A machine-learned model estimated all of the following values to approximate the stated functional; they are not calculations or measurements. Some random noise has been added.

The predicted best-site segregation energy for the Ta3Sn/Si(110) heterointerface hosting Ni at an interstitial site (remark: an idealized interface), using surrogate r2SCAN, is -2.1 eV.
Estimated segregation energy (final minus initial energy as the dopant leaves the semiconductor interior for the best interface site) for a single Cu interstitial at the Mo/SiGe(110) interface (remark: an idealized interface) (surrogate r2SCAN): -2.2 eV.
As for a layer of Cu(111) on a substrate of rutile-type RuO2(110) with B at a dose of 1.3e15 cm^-2 sandwiched between them (remark: this method has passed no lab check, and failed one on pairs that react), the relaxed film-substrate work of separation with surrogate r2SCAN+rVV10 comes out at 2.2 J/m².
In this work, the work of separation (relaxed separated slabs minus the joined interface, per unit area, with the impurity on its preferred side) for Ta(110) bonded to molybdenum disilicide-type WSi2(101) with 7.4e14 atoms/cm² of Cr in between (remark: this method has passed no lab check, and failed one on pairs that react) at the surrogate r2SCAN+rVV10 level is about 4.41 J/m².
Within surrogate HSE06, the defect-pair binding energy (all species neutral, positive for attraction) for the Pt_i defect immediately neighbouring Sc occupying one Si site in SiGe, ordered as zinc blende (the real alloy is random) comes to 2.4 eV.
With the surrogate HSE06 functional, the association energy (energy released on pairing, with all species neutral) for substitutional W on the Si site directly beside substitutional As on the C site in 3C-SiC works out to 1.9 eV.
Q: What is the surrogate HSE06 pair binding energy (energy of the isolated neutral defects minus that of the neutral pair) for the 1NN complex of the C interstitial with the Hf_i defect in bulk 2H-WS2? A: 2.5 eV.
System: an extra Ni atom between lattice sites at the interface of Si(001) with an overlayer of Rh (remark: an idealized interface); functional: surrogate r2SCAN; segregation energy: -1.20 eV.
Property: work of separation; system: the W(110)/TaN-ended ε-Fe2N-type Ta2N(10-11) interface after the addition of C at an areal density of 9.9 nm^-2 (remark: not checked against measurements); surrogate r2SCAN value: 2.8 J/m2.
We consider substitutional Mg in the interfacial region of VRh3 (relaxed from COD 1523066)/Ge(001) (remark: an idealized interface), for which the surrogate r2SCAN segregation energy (negative when the best interface site is more stable than a site inside the semiconductor) is -2.00 eV.
For a system consisting of one In atom in place of a host Ge atom paired with an interstitial Na atom at nearest-neighbour distance in SiGe, ordered as zinc blende (the real alloy is random), the surrogate HSE06 pair binding strength (energy by which the neutral pair lies below its separate neutral constituents) is 1.33 eV.
For an interstitial Mo atom at an interface site in the Hf5Si3/Ge(111) stack (remark: an idealized interface), surrogate r2SCAN gives the segregation energy as -2.5 eV.
The entry for an interstitial Ni atom at an interface site in the Yb3Ge5/Si(111) stack (remark: an idealized interface) records the surrogate r2SCAN segregation energy (energy change on moving the dopant from inside the semiconductor to its most stable interface site) as -1.0 eV.
What does surrogate HSE06 give for the binding energy (neutral pair relative to its separate neutral parts, positive if bound) of a defect pair in CdTe (F-43m) with the Ba_Cd substitutional defect next to interstitial Cr? about 0.2 eV.
Turning to Mg occupying one Si site with one H atom in an interstitial position as its nearest neighbour in SiGe, ordered as zinc blende (the real alloy is random), the surrogate HSE06 binding energy (separated minus paired, all defects neutral) amounts to 1.76 eV.
The surrogate HSE06 neutral-pair binding energy for an interstitial S atom and the As-on-Si substitution on neighbouring sites in SiGe, ordered as zinc blende (the real alloy is random) is 0.76 eV.
In this work, the binding energy (energy released when two neutral defects form a neutral pair) for interstitial Na as a nearest neighbour of the As_O substitutional defect in litharge-type SnO at the surrogate HSE06 level is about 1.6 eV.
